compound	functional	remark	modulus of elasticity [GPa]
amorphous Zr0.74Ta0.21Ba0.05O2.055	ML-r²SCAN+rVV10	a learned potential made the glass	122
amorphous Zn0.67Ga0.19In0.14O1.165	ML-r²SCAN+rVV10	a learned potential made the glass	96
amorphous POxNy (N/(N+O) = 0.1)	ML-r²SCAN+rVV10	a learned potential made the glass	61
amorphous In0.45Sn0.4Ga0.15O1.7	ML-r²SCAN+rVV10	a learned potential made the glass	118
amorphous Hf54Si26Ta20 oxynitride with 34% N	ML-r²SCAN+rVV10	a learned potential made the glass	142
amorphous Si0.78Zr0.17B0.05O1.975	ML-r²SCAN+rVV10	a learned potential made the glass	63
amorphous Si51B23Ge15La11 oxide	ML-r²SCAN+rVV10	a learned potential made the glass	52
amorphous In0.89Si0.11O1.555	ML-r²SCAN+rVV10	a learned potential made the glass	103
amorphous In27Ni73	ML-DFT (r2SCAN)	a learned potential made the glass; the modulus is about 15% above a fully relaxed glass's	87
amorphous Ge9Se62Si29	ML-r²SCAN+rVV10	a learned potential made the glass	14
amorphous Hf0.59Zr0.41OxNy (N/(N+O) = 0.5)	ML-r²SCAN+rVV10	a learned potential made the glass	159
amorphous Ti0.53Lu0.47O1.765	ML-r²SCAN+rVV10	a learned potential made the glass	122
amorphous B0.89Nb0.06Al0.05O1.56	ML-r²SCAN+rVV10	a learned potential made the glass	36
amorphous Mg0.44Sn0.36Si0.11In0.09O1.515	ML-r²SCAN+rVV10	a learned potential made the glass	122
amorphous Zn40In35Ga25 oxide	ML-r²SCAN+rVV10	a learned potential made the glass	101
amorphous In28Sb28Te44	ML-r²SCAN+rVV10	a learned potential made the glass	28